Estimates, from a fitted model

ML-estimated volume per atom [Å³]:
H9RuAuC3I3 15.80
C19S15 18.61
Sm7H5ClNO 17.87
Ag3NbO4 14.44
Ba2O13Si4Y2 14.20
Na3TaSO3 (Pmn21, no. 31) 16.81
Lu4N2O3 (C2/c, no. 15) 14.03
Cs3HPtS2I2O6 24.2
ScCoO3 (P63/mmc, no. 194) 9.77
RbZn4Sb3O12 12.82
Zr6CuI12 32.3
LuCu6O8 12.39
TaH2SNF10 13.12
PrN2Al2 13.83
Sr3CeRu2O9 13.51
cesium pentafluorotellurate(IV) 19.71